Estimated by a model fitted to DFT

Within ML-estimated HSE06 hybrid DFT, an Y-on-Hf substitution neighboring an I-on-O substitution in monoclinic HfO2 [No. 14] (remark: shallow levels aren't counted) is found to have an E_CBM - E(0/2−) of 0.45 eV.
Vanadium at an interstitial site neighboring Cr at an interstitial site in Si-I was studied in ML-estimated HSE06 hybrid DFT, where its binding energy E_b (isolated defects minus complex) for (Cr_{i}–vanadium_{i})^0 formed from Cr_{i}^0 + vanadium_{i}^0 equals 1.11 eV.